Values estimated by a neural network for real and hypothetical materials (not simulated directly).

| Crystal | Symmetry | Functional | Paramagnetic Curie–Weiss temperature [K] |
|---|---|---|---|
| Ag3ReBr2F6 | C2/m, monoclinic | ML-r2SCAN meta-GGA | 56 |